Estimated by a model fitted to DFT

ML-predicted r2SCAN+rVV10 predicts that Ta(110) [Im-3m] on SrGa4(101) [I4/mmm] has an interfacial work of separation of 3.21 J m⁻². ML-predicted r2SCAN+rVV10 gives Pt3Sn(111) on LiTaO3(10−10) (lithium niobate structure) (remark: this method failed a lab check: a work of adhesion's change between two substrates) an interfacial work of separation of 1 J m⁻². ML-predicted r2SCAN+rVV10 gives Pm-3m LaSn3(111) on P63mc ZnO(0001)B (remark: this method failed a lab check: work of separation) an interfacial work of separation of 2.08 J m⁻². ML-predicted r2SCAN+rVV10 gives Sn(100) on OsO2(101) (rutile structure) (remark: this method has passed no lab check, and failed one on pairs that react) an interfacial work of separation of 1.33 J m⁻². ML-predicted r2SCAN+rVV10 gives P6/mmm BaAg5(0001) on Pm-3m Pd3Sn(111) an interfacial work of separation of 2.29 J m⁻². ML-predicted r2SCAN+rVV10 predicts that NbAs2(20-1) [C2/m] on PtCoO2(01-12) [R-3m] has an interfacial work of separation of 1.87 J m⁻². ML-predicted r2SCAN+rVV10 predicts that CoAl(100) [Pm-3m] on TmTl(111) [Pm-3m] has an interfacial work of separation of 3.58 J m⁻². ML-predicted r2SCAN+rVV10 predicts that Ge(100) [Fd-3m] on KHoS2(0001) [R-3m] has an interfacial work of separation of 0.31 J m⁻². ML-predicted r2SCAN+rVV10 gives P-3m1 SrZn2As2(0001) on R-3m Ca2AsI(0001) an interfacial work of separation of 0.23 J m⁻². ML-predicted r2SCAN+rVV10 gives the interface between Pt3Sn(111) and Pb-terminated PbTiO3(100) (tetragonal perovskite type) (remark: this method failed a lab check: a work of adhesion's change between two substrates) an interfacial work of separation of 0.85 J m⁻². ML-predicted r2SCAN+rVV10 gives LuIr2(100) [Fd-3m] on Nb3Si(100) [P42/n] an interfacial work of separation of 5.04 J m⁻². ML-predicted r2SCAN+rVV10 predicts that Pmmn TaNi3(100) on P63/mcm Nb5N6(10-12) has an interfacial work of separation of 3.12 J m⁻².